Lu<sub>3</sub>Si<sub>5</sub>/In<sub>2</sub>AsP(110) contact by ML-r²SCAN with HSE06 band edges (remark: this method failed a lab check) -> electron barrier -0.23 eV
Nb<sub>3</sub>Rh/Ge(001) contact by ML-r²SCAN with HSE06 band edges (remark: this method failed a lab check) -> electron barrier 0.52 eV
ScNiGa<sub>2</sub>/GaN(0001) contact by ML-r²SCAN with HSE06 band edges (remark: this method failed a lab check) -> electron barrier 0.95 eV
PdSn3 on diamond(001) by ML-r²SCAN with HSE06 band edges (remark: this method failed a lab check) -> electron barrier 4.57 eV
CaMg<sub>2</sub>/Si(111) contact, with interfacial Al by ML-r²SCAN with HSE06 band edges (remark: this method failed a lab check) -> electron barrier 0.54 eV
Cr<sub>3</sub>Ge/AlAs(001) contact by ML-r²SCAN with HSE06 band edges (remark: this method failed a lab check) -> electron barrier 0.91 eV
PdCu<sub>3</sub>/AlGaN<sub>2</sub>(0001) contact by ML-r²SCAN with HSE06 band edges (remark: this method failed a lab check) -> electron barrier 1.97 eV
Y<sub>3</sub>Au<sub>2</sub>/diamond(001) contact by ML-r²SCAN with HSE06 band edges (remark: this method failed a lab check) -> electron barrier 4.36 eV
ScNi2 on diamond(001) by ML-r²SCAN with HSE06 band edges (remark: this method failed a lab check) -> electron barrier 4.03 eV
Er/c-BN(001) contact by ML-r²SCAN with HSE06 band edges (remark: this method failed a lab check; 4f levels left out) -> electron barrier 3.45 eV
YPd<sub>3</sub>/InP(001) contact by ML-r²SCAN with HSE06 band edges (remark: this method failed a lab check) -> electron barrier 0.28 eV
ErPt<sub>2</sub>/InGaP<sub>2</sub>(001) contact by ML-r²SCAN with HSE06 band edges (remark: this method failed a lab check; 4f levels left out) -> electron barrier 0.62 eV
NbPd3 on 3C-SiC(110) by ML-r²SCAN with HSE06 band edges (remark: this method failed a lab check) -> electron barrier 0.65 eV
NiAl/β-Ga<sub>2</sub>O<sub>3</sub>(001) contact by ML-r²SCAN with HSE06 band edges (remark: this method failed a lab check) -> electron barrier 0.06 eV
Ru<sub>2</sub>P/AlGaN<sub>2</sub>(000-1) contact by ML-r²SCAN with HSE06 band edges (remark: this method failed a lab check) -> electron barrier 1.94 eV
ZrGe on AlGaN2(0001) by ML-r²SCAN with HSE06 band edges (remark: this method failed a lab check) -> electron barrier 1.66 eV
VAu<sub>2</sub>/β-Ga<sub>2</sub>O<sub>3</sub>(-201) contact by ML-r²SCAN with HSE06 band edges (remark: this method failed a lab check) -> electron barrier 0.18 eV
LaTe on diamond(110) by ML-r²SCAN with HSE06 band edges (remark: this method failed a lab check) -> electron barrier 3.92 eV
PdGa/Si(001) contact, with interfacial B by ML-r²SCAN with HSE06 band edges (remark: this method failed a lab check) -> electron barrier 0.74 eV
ScNi<sub>2</sub>Ga/BeTe(110) contact by ML-r²SCAN with HSE06 band edges (remark: this method failed a lab check) -> electron barrier 1.44 eV
PdCoO2 on GaN(10-10) by ML-r²SCAN with HSE06 band edges (remark: this method failed a lab check) -> electron barrier 1.43 eV
SrVO<sub>3</sub>/Si(111) contact, with interfacial H by ML-r²SCAN with HSE06 band edges (remark: this method failed a lab check) -> electron barrier 0.46 eV
Hf<sub>4</sub>CuSi<sub>4</sub>/AlGaN<sub>2</sub>(10-10) contact by ML-r²SCAN with HSE06 band edges (remark: this method failed a lab check) -> electron barrier 1.41 eV
Y<sub>3</sub>Si<sub>5</sub>/4H-SiC(0001) contact by ML-r²SCAN with HSE06 band edges (remark: this method failed a lab check) -> electron barrier 1.09 eV